amorphous N30Ni37H33 (ρ = 2.261 g/cm³); ML-r2SCAN+rVV10 (remark: a learned potential made the glass); energy of formation 0.06 eV per atom
Mg6Ga5Bi (Cmmm); ML-DFT (r2SCAN); direction-averaged coefficient of linear thermal expansion (CLTE) at 300 K 24.0 10⁻⁶/K
W33Si39Pd14Zn14 glass; ML-DFT (r2SCAN) (remark: a learned potential made the glass); density (d) 10.83 g/cc
Ag7SrZrTa7Se24 (R3); ML-r2SCANh; E_form -0.82 eV per atom